K2CdZrO4 (space group P2/m), K interstitial, in the growth regime where the defect forms most readily
functional: ML-r²SCAN with HSE06 band edges
remark: further charges may be stable
ΔEf(q = +1) with the Fermi energy at the VBM: 1.13 eV

Sc4C3 (space group I-43d), N dopant on a C site, in the growth regime where the defect forms most readily
functional: ML-r²SCAN with HSE06 band edges
remark: further charges may be stable
ΔEf(q = +1) with the Fermi energy at the VBM: 0.38 eV

KRh2NbSe4 (space group Ama2), Rh on Nb's site, in the growth that favours it most
functional: ML-r²SCAN+rVV10 with HSE06 band edges
remark: further charges may be stable
ΔEf(q = +1) with the Fermi energy at the VBM: 1.20 eV

La3Mo4O16F (space group P-1), Cl dopant on a F site, in the growth regime where the defect forms most readily
functional: ML-r²SCAN with HSE06 band edges
remark: further charges may be stable
ΔEf(q = +1) with the Fermi energy at the VBM: -0.74 eV

bismuth selenide (space group Pnma), Bi interstitial, in the growth regime where the defect forms most readily
functional: ML-r²SCAN+rVV10 with HSE06 band edges
remark: further charges may be stable
ΔEf(q = +1) with the Fermi energy at the VBM: 0.68 eV

indium monoselenide (space group C2/m), F dopant on a Se site, in the growth regime where the defect forms most readily
functional: ML-r²SCAN+rVV10 with HSE06 band edges
remark: further charges may be stable
ΔEf(q = +1) with the Fermi energy at the VBM: -0.02 eV

Sr3Al3Ge2SbO14 (space group P321), Ni dopant on an Al site, in the growth regime where the defect forms most readily
functional: ML-r²SCAN with HSE06 band edges
remark: further charges may be stable
ΔEf(q = +1) with the Fermi energy at the VBM: -0.30 eV

lithium tetrafluoroaurate (space group C2/c), Cu interstitial, in the growth regime where the defect forms most readily
functional: ML-r²SCAN with HSE06 band edges
remark: further charges may be stable
ΔEf(q = +1) with the Fermi energy at the VBM: -0.22 eV

CdMg4Te4S (space group Pm), missing Te atom, in the growth regime where the defect forms most readily
functional: ML-r²SCAN+rVV10 with HSE06 band edges
remark: further charges may be stable
ΔEf(q = +1) with the Fermi energy at the VBM: 1.25 eV

KVP2S7 (space group C2), missing K atom, in the growth regime where the defect forms most readily
functional: ML-r²SCAN with HSE06 band edges
remark: further charges may be stable
ΔEf(q = +1) with the Fermi energy at the VBM: 0.89 eV

CaMg3(CO3)4 (space group R32), F on O's site, in the growth that favours it most
functional: ML-r²SCAN with HSE06 band edges
remark: further charges may be stable
ΔEf(q = +1) with the Fermi energy at the VBM: -1.15 eV

Ba2Mg(BO3)2 (space group R-3m), Ge on B's site, in the growth that favours it most
functional: ML-r²SCAN with HSE06 band edges
remark: further charges may be stable
ΔEf(q = +1) with the Fermi energy at the VBM: -0.71 eV

MgHg2S3 (space group Imm2), Nd dopant on a Hg site, in the growth regime where the defect forms most readily
functional: ML-r²SCAN+rVV10 with HSE06 band edges
remark: further charges may be stable
ΔEf(q = +1) with the Fermi energy at the VBM: -0.06 eV

Al17O21N3 (space group P1), P dopant on an Al site, in the growth regime where the defect forms most readily
functional: ML-r²SCAN with HSE06 band edges
remark: further charges may be stable
ΔEf(q = +1) with the Fermi energy at the VBM: 1.24 eV

BeTiAs2 (space group I-42d), As-on-Ti antisite defect, in the growth regime where the defect forms most readily
functional: ML-r²SCAN with HSE06 band edges
remark: further charges may be stable
ΔEf(q = +1) with the Fermi energy at the VBM: 0.76 eV

HgZn3Te4 (space group P-43m), Te-on-Hg antisite defect, in the growth regime where the defect forms most readily
functional: ML-r²SCAN with HSE06 band edges
remark: further charges may be stable
ΔEf(q = +1) with the Fermi energy at the VBM: 1.29 eV

magnesium metasilicate (space group C2/c), I dopant on an O site, in the growth regime where the defect forms most readily
functional: ML-r²SCAN with HSE06 band edges
remark: further charges may be stable
ΔEf(q = +1) with the Fermi energy at the VBM: 0.34 eV

MgCd7Te8 (space group F-43m), In dopant on a Cd site, in the growth regime where the defect forms most readily
functional: ML-r²SCAN+rVV10 with HSE06 band edges
remark: further charges may be stable
ΔEf(q = +1) with the Fermi energy at the VBM: -0.89 eV

Dy3B5O12 (space group Pmna), missing B atom, in the growth regime where the defect forms most readily
functional: ML-r²SCAN with HSE06 band edges
remark: further charges may be stable
ΔEf(q = +1) with the Fermi energy at the VBM: 3.65 eV

FeSbS (space group P21/c), As on S's site, in the growth that favours it most
functional: ML-r²SCAN with HSE06 band edges
remark: further charges may be stable
ΔEf(q = +1) with the Fermi energy at the VBM: 0.19 eV

Ba2SnSb2 (space group Ibam), Sb interstitial, in the growth regime where the defect forms most readily
functional: ML-r²SCAN+rVV10 with HSE06 band edges
remark: further charges may be stable
ΔEf(q = +1) with the Fermi energy at the VBM: 1.26 eV

cadmium antimonide (space group Pbca), H interstitial, in the growth regime where the defect forms most readily
functional: ML-r²SCAN with HSE06 band edges
remark: further charges may be stable
ΔEf(q = +1) with the Fermi energy at the VBM: 1.33 eV

potassium thiotellurite (space group P2_1/c), S-on-Te antisite defect, in the growth regime where the defect forms most readily
functional: ML-r²SCAN+rVV10 with HSE06 band edges
remark: further charges may be stable
ΔEf(q = +1) with the Fermi energy at the VBM: 0.14 eV

dibarium trisilicate (space group P2_1/c), Cl dopant on an O site, in the growth regime where the defect forms most readily
functional: ML-r²SCAN with HSE06 band edges
remark: further charges may be stable
ΔEf(q = +1) with the Fermi energy at the VBM: -1.62 eV